Estimates, from a fitted model

# ML-estimated band gap [eV]; ML-estimated bulk modulus [gigapascals]; ML-estimated melting point T_m [K]; ML-estimated linear thermal expansion coefficient [ppm/°C]; ML-estimated Debye temperature [K]
Ba2.98Ca0.02Er2O5Cl2 | 5.1 72 1918 14 290
Dy4Te(SO)4 | 2.1 85 1662 12 290
Sb0.9Bi0.1SCl (space group Pnma) | 2.1 25.1 662 22 190
SiO1.96Se0.04 | 7.5 39.5 1423 12 550
Ga4Ag2Te7 | 1.2 36.8 1003 9 190
Gd0.6CrSb0.4Se3 (space group Pnma) | 0.61 62 1358 12 240
Rb2CdSe2O5.1Si0.9 | 4.2 43.2 1070 22 270
Se0.94O0.06 | 1.9 14.2 438 31 150